A fitted model's guesses for real and hypothetical materials (not first-principles results).

With ML-r2SCAN meta-GGA, we obtain for Nd<sub>2</sub>Sc<sub>7</sub>Mn<sub>7</sub>Cd<sub>6</sub>S<sub>23</sub> [R3m, No. 160] a hole polaron effective mass of 2.2 m_e.
With ML-r2SCAN meta-GGA, we obtain for RuRh<sub>2</sub>Au<sub>9</sub> [P2<sub>1</sub>/c, No. 14] a hole polaron effective mass of 1.9 m_e.